{"formula": "amorphous MgO–SiO2–SrO–Sc2O3 (36.7 mol% MgO, 36.7 mol% SiO2, 24.5 mol% SrO, 2 mol% Sc2O3)", "xc": "ML-DFT (r2SCAN)", "remark": "a learned potential made the glass", "form. energy [eV/atom]": -3.09}
{"formula": "BeF30Ni4Si5", "sg": "R-3, no. 148", "xc": "ML-hybrid DFT (HSE06)", "predicted VBM–CBM gap [eV]": 6.61}
{"formula": "N2OSc4Sn", "sg": "P-6m2, no. 187", "xc": "ML-DFT (r2SCAN)", "G [GPa]": 101}
{"formula": "La5Rh2Sn", "sg": "I4/mcm, no. 140", "xc": "ML-r2SCAN, quasi-harmonic to first order", "r2SCAN-calculated average linear thermal expansivity at T = 300 K [×10⁻⁶ K⁻¹]": 13.8}
{"formula": "F6GeZn", "sg": "P-31c, no. 163", "xc": "ML-DFT (r2SCAN)", "ΔHf [eV/atom]": -2.64}
{"formula": "BaFeO7P2", "sg": "P-1, no. 2", "case": "neutral Ba vacancy, Ba-rich", "xc": "ML-r2SCAN+U", "defect formation energy [eV]": 8.38}
{"formula": "Ba3S4Y", "sg": "Cmmm, no. 65", "xc": "ML-r2SCAN+rVV10", "bulk modulus B [GPa]": 57}
{"formula": "P-6m2 InSe(0001) covered by I4/m Nb5Se4(100)", "xc": "ML-r2SCAN+rVV10", "remark": "this method failed a lab check", "ideal work of separation (W_sep) [J/m2]": 0.20}